Estimated by a model fitted to DFT

crystal & functional & remark & result \\
\hline
Hf(0001) on TiSi-ended Ti5Si3(10−11) (Mn5Si3 structure) & ML-predicted r²SCAN+rVV10 & this method has passed no lab check, and failed one on pairs that react & ideal work of separation (W$_{sep}$) 3.55 J/m2 \\
CuSe$_2$(010)/NaH(100) junction & ML-predicted r²SCAN+rVV10 & this method failed a lab check: work of separation & separation work 0.36 J/m2 \\
Pt$_2$Si(101)/AlP(110) junction & ML-predicted r²SCAN+rVV10 & this method failed a lab check: work of separation & separation work 1.8 J/m2 \\
rutile-structured MgF$_2$(110)–Li(110) interface & ML-predicted r²SCAN+rVV10 & this method failed a lab check: a work of adhesion's change between two substrates & ideal work of separation (W$_{sep}$) 0.81 J/m2 \\
Ti$_5$Si$_3$(10$\bar{1}$0)/hexagonal CdS(11$\bar{2}$0) junction & ML-predicted r²SCAN+rVV10 & this method failed a lab check: work of separation & separation work 2.33 J/m2 \\
Nb$_2$B$_3$(010)/PbTe(100) junction & ML-predicted r²SCAN+rVV10 & this method failed a lab check: work of separation & separation work 2.04 J/m2 \\
IrSi(101)/TaGe$_2$(0001) junction & ML-predicted r²SCAN+rVV10 & - & separation work 2.96 J/m2 \\
Gd$_2$BiO$_2$(001)/Bi$_2$SiO$_5$(110) junction & ML-predicted r²SCAN+rVV10 & this method failed a lab check: work of separation & separation work 2.85 J/m2 \\